Surrogate-model predictions

Pb(001) on PbWO4(101) (scheelite structure) | surrogate r2SCAN+rVV10 (remark: this method failed a lab check: a work of adhesion's change between two substrates) | work of separation: 0.4 J/m²
P-3m1 TiTe2(0001) on Fm-3m Co2MnSi(111) | surrogate r2SCAN+rVV10 | work of separation: 2.4 J/m²
Fe2B (101) [I4/mcm] on top of SiO2 (100) [P41212] | surrogate r2SCAN+rVV10 (remark: this method failed a lab check: work of separation) | work of separation: 2.3 J/m²
Fm-3m Co(111) on I-4 InPS4(100) | surrogate r2SCAN+rVV10 (remark: this method failed a lab check: work of separation) | work of separation: 1.8 J/m²
Ag2F (10-10) [P-3m1] on top of Pt2Si (112) [I4/mmm] | surrogate r2SCAN+rVV10 | work of separation: 2 J/m²
VP (10-10) [P63/mmc] on top of NaScO2 (0001) [R-3m] | surrogate r2SCAN+rVV10 (remark: this method failed a lab check: work of separation) | work of separation: 0.5 J/m²
Nb2C (100) [Pnma] on top of KCl (100) [Fm-3m] | surrogate r2SCAN+rVV10 (remark: this method failed a lab check: work of separation) | work of separation: 0.6 J/m²
Fm-3m Ni(111) on R-3m Y2C(0001) | surrogate r2SCAN+rVV10 | work of separation: 3.7 J/m²
HfIr3 (111) [Pm-3m] on top of SrMg2As2 (0001) [P-3m1] | surrogate r2SCAN+rVV10 (remark: this method failed a lab check: work of separation) | work of separation: 2.1 J/m²
ScSb (100) [Fm-3m] on top of NdCd (110) [Pm-3m] | surrogate r2SCAN+rVV10 | work of separation: 1.4 J/m²
P63/mmc PtSn(10-10) on P-3m1 HfTe2(0001) | surrogate r2SCAN+rVV10 | work of separation: 0.5 J/m²
NbAs (101) [I41md] on top of Cu (100) [Fm-3m] | surrogate r2SCAN+rVV10 | work of separation: 2.7 J/m²
YSi2 (001) [I41/amd] on top of CoAl2O4 (100) [Fd-3m] | surrogate r2SCAN+rVV10 (remark: this method failed a lab check: work of separation) | work of separation: 2 J/m²
IrO2 (101) [P42/mnm] on top of Os (0001) [P63/mmc] | surrogate r2SCAN+rVV10 | work of separation: 3.4 J/m²
SrMnO3 (100) [Pm-3m] on top of TlAlF4 (001) [P4/mmm] | surrogate r2SCAN+rVV10 | work of separation: 0.8 J/m²
Nb3Ge (100) [Pm-3n] on top of NbAs (001) [I41md] | surrogate r2SCAN+rVV10 | work of separation: 4.2 J/m²
ThSe (100) [Fm-3m] on top of Ba2CaWO6 (001) [I4/m] | surrogate r2SCAN+rVV10 (remark: this method failed a lab check: work of separation) | work of separation: 1.7 J/m²
Cu2O (111) [Pn-3m] on top of KCl (100) [Fm-3m] | surrogate r2SCAN+rVV10 | work of separation: 0.6 J/m²
RbDyS2 (10-14) [R-3m] on top of CdS (10-10) [P63mc] | surrogate r2SCAN+rVV10 | work of separation: 0.6 J/m²
film of Tl (0001) on IrO2 (100) (rutile structure) | surrogate r2SCAN+rVV10 (remark: this method has passed no lab check, and failed one on pairs that react) | work of separation: 1.6 J/m²
Pm-3m ScPd3(110) on Pm-3m SrTl(110) | surrogate r2SCAN+rVV10 | work of separation: 2.8 J/m²
TiS2 (0001) [P-3m1] on top of Ba2CaWO6 (101) [I4/m] | surrogate r2SCAN+rVV10 | work of separation: 0.6 J/m²
Fm-3m ScSe(100) on Pm-3m Ni3Ge(100) | surrogate r2SCAN+rVV10 | work of separation: 2.9 J/m²
PtSn2 (111) [Fm-3m] on top of Al2O3 (0001) [R-3c] | surrogate r2SCAN+rVV10 (remark: this method failed a lab check: work of separation) | work of separation: 1.3 J/m²